Surrogate-model predictions

1. polar orthorhombic HfO2 (Pca21), complex of an extra Ni atom between lattice sites and the S_O substitutional defect at nearest-neighbour separation: ML-HSE06 defect-pair binding energy for S_O(+2) + Ni_i(+2) → S_O–Ni_i(+4) -0.03 eV
2. 4H-SiC, complex of Co at a Si site and a Sn_Si substitution: ML-estimated HSE06 (remark: shallow levels aren't counted) location of ε(0/-1) above the valence band edge 1.27 eV